Neural-network predictions (not first-principles results):

ML-RPBE run on Ag2ZnSiTe4(211) (I-42m) finished: *NH3 adsorption energy ΔE from RPBE = -0.93 eV
ML-r²SCAN run on Hf2Sb3O (Cm), (010) surface finished: Ead of F using r²SCAN = -2.30 eV